# Values estimated by a neural network for possibly hypothetical materials

Cu4Tl3LiTe2O12 [C2/m] / ML-r2SCAN / heat capacity per unit mass at constant volume and 298 K 0.333 J g⁻¹ K⁻¹
Au4RuPd6Hf [P3m1] / ML-r2SCAN / interband imaginary permittivity ε″ at 5 eV 6.39